Approximate values from a learned model (not simulated directly)

trigonal Br₆CaCsTl in P312, No. 149 was studied in ML-HSE06, where its estimated band-gap energy equals 2.83 eV.